Ca3Ba2Pt4 [P21/c] / ML-r²SCAN / formation energy per atom: -0.91 eV atom⁻¹
hexagonal Mg (10-10)/wolframite-type InNbO4 (010) contact / ML-r2SCAN+rVV10 with HSE06 band edges (remark: this method failed a lab check) / electron Schottky barrier: 0.61 eV
hexagonal magnesium telluride [P63/mmc], Sb_Mg / an ML model of the study of a defect (r2SCAN+rVV10, against HSE06's band edges) (remark: further charges may be stable) / defect formation energy E_f (EF at midgap, most favorable chemical potentials): 0.63 eV
tetragonal SiC4H8Br4 [P-421c] / ML-r²SCAN / bulk modulus B0: 8.0 GPa
R3m NiS(10-11) on P-3m1 MgBr2(0001) / ML-r2SCAN+rVV10 with HSE06 band edges (remark: this method failed a lab check) / electron Schottky barrier: 2.57 eV
junction between BaTiO3 and BaxSr1−xTiO3 (x = 0.5), coherently strained to (001)-oriented SrSnO3 / an ML model of a dielectric-dependent hybrid + SOC (remark: this method failed a lab check) / electron barrier from BaTiO3 into Ba0.5Sr0.5TiO3: 0.07 eV
junction between In0.3125Ga0.6875As0.4375P0.5625 and Al0.875Ga0.125As0.875Sb0.125, coherently strained to (110)-oriented In0.125Al0.875As / ML-HSE06 + SOC (remark: this method failed a lab check) / electron barrier from In0.3125Ga0.6875As0.4375P0.5625 into Al0.875Ga0.125As0.875Sb0.125: 0.29 eV
monoclinic calcium metaphosphate [Cc], Na_Ca, Δμ at the growth limit of lowest defect ΔHf / ML-r2SCAN with HSE06 band edges (remark: further charges may be stable) / E_form (EF at midgap): -0.51 eV
bcc tantalum, single molybdenum impurity atom / ML-r²SCAN / solution energy relative to the elemental solute: -0.34 eV
orthorhombic Au3ScAs2 [Ibam] / ML-r²SCAN / ωp: 2.06 eV
amorphous Zn0.73W0.2In0.07Ox / ML-r²SCAN (remark: a learned potential made the glass) / zero-frequency dielectric constant: 14.1
triclinic C13H24ClNO [P-1] / ML-r²SCAN / εs: 3.90
Cs2NdYTe4 [P2/m] / ML-r²SCAN / r2SCAN electronic dielectric constant: 5.83
monolayer BiOCl on TaS2 / ML-r2SCAN+rVV10 / unrelaxed interfacial cleavage energy: 0.23 J m⁻²
CuZn (110) deposited on RuO2 (101) (rutile structure) / ML-r2SCAN+rVV10 (remark: this method failed a lab check) / separation work: 1.94 J m⁻²
SrLaAgOSe2 [Cmcm] / ML-r2SCAN+rVV10 / estimated band gap Eg: 2.13 eV